Estimates for ideal, clean interfaces

| crystal | theory | remark | work of separation [J/m²] |
|---|---|---|---|
| Pm-3m CuAu3(100) on I4/mmm Pt2Si(101) | ML-r2SCAN+rVV10 | - | 2.72 |
| film of cubic TiC(100) on TaN(11-20) [P-62m] | ML-r2SCAN+rVV10 | - | 1.56 |
| Pm-3m PdCu3(100) on Fm-3m LaMg3(100) | ML-r2SCAN+rVV10 | - | 2.87 |
| film of orthorhombic CaTiO3(100) on cubic PbSe(110) | ML-r2SCAN+rVV10 | - | 0.51 |
| P63/mmc V2AlC(0001) on Pnma PdSi(101) | ML-r2SCAN+rVV10 | - | 4.05 |
| film of cubic BaNbO3(100) on rhombohedral NaErS2(10-14) | ML-r2SCAN+rVV10 | this method failed a lab check: work of separation | 1.83 |
| film of orthorhombic SrZnO2(001) on rhombohedral Ba2NF(0001) | ML-r2SCAN+rVV10 | - | 1.34 |
| film of orthorhombic AuSn4(110) on cubic RuSi(100) | ML-r2SCAN+rVV10 | this method failed a lab check: work of separation | 2.32 |
| F-43m BeTe(111)B on Fm-3m Na2O(111) | ML-r2SCAN+rVV10 | - | 1.15 |
| P63mc Ru7B3(11-20) on Pm-3m LaSn3(110) | ML-r2SCAN+rVV10 | - | 3.17 |
| film of cubic Co2FeAl(111) on trigonal SrSb2O6(11-20) | ML-r2SCAN+rVV10 | this method failed a lab check: work of separation | 2.58 |
| film of orthorhombic Mo2C(101) on hexagonal CaIn2P2(0001) | ML-r2SCAN+rVV10 | this method failed a lab check: work of separation | 2.69 |
| film of monoclinic HfS3(001) on cubic NaBr(110) | ML-r2SCAN+rVV10 | - | 0.2 |
| film of cubic Cu(111) on orthorhombic GeSe(001) | ML-r2SCAN+rVV10 | this method failed a lab check: work of separation | 0.99 |
| film of cubic Nb3Au(110) on W(100) [Pm-3n] | ML-r2SCAN+rVV10 | - | 5.58 |
| film of orthorhombic TaB(010) on rhombohedral NiS(10-11) | ML-r2SCAN+rVV10 | - | 4.01 |
| film of orthorhombic MoGe2(101) on hexagonal MgB2(10-10) | ML-r2SCAN+rVV10 | - | 3.04 |
| film of SiO2(001) [I-42d] on monoclinic ZnWO4(010) | ML-r2SCAN+rVV10 | - | 1.8 |
| CuPd(110) in contact with Co2Si-type Ni2Si(101) | ML-r2SCAN+rVV10 | this method has passed no lab check, and failed one on pairs that react | 3.82 |
| Ta(110) on RuO2(101) (rutile structure) | ML-r2SCAN+rVV10 | this method has passed no lab check, and failed one on pairs that react | 5.16 |
| film of cubic Co2MnAl(100) on orthorhombic ZrPtGe(001) | ML-r2SCAN+rVV10 | - | 3.82 |
| Cu(001) on Ti-ended Ti2SC(0001) (211 MAX structure) | ML-r2SCAN+rVV10 | this method has passed no lab check, and failed one on pairs that react | 3.94 |
| film of cubic CoGa(110) on monoclinic As2Te3(001) | ML-r2SCAN+rVV10 | this method failed a lab check: work of separation | 1.36 |
| film of cubic HfB12(100) on hexagonal Mo2GaC(0001) | ML-r2SCAN+rVV10 | - | 5.26 |
| film of hexagonal Pd2Ge(10-10) on orthorhombic Ba2ZnBi2(011) | ML-r2SCAN+rVV10 | this method failed a lab check: work of separation | 1.76 |
| film of orthorhombic ZrSi(001) on orthorhombic V2MoO8(010) | ML-r2SCAN+rVV10 | this method failed a lab check: work of separation | 2.76 |
| film of cubic VIr3(100) on hexagonal SrPd5(10-10) | ML-r2SCAN+rVV10 | - | 4.72 |
| film of hexagonal LaGa2(0001) on cubic Au(100) | ML-r2SCAN+rVV10 | - | 2.92 |
| film of cubic Ca(111) on hexagonal Hf2S(10-12) | ML-r2SCAN+rVV10 | - | 1.82 |
| Pm-3n Nb3Pt(100) on I4/mmm In(001) | ML-r2SCAN+rVV10 | - | 2.83 |
| film of cubic Pd(100) on cubic YPt2(111) | ML-r2SCAN+rVV10 | - | 4.27 |
| film of cubic NbRh3(100) on cubic MgAu(111) | ML-r2SCAN+rVV10 | - | 3.2 |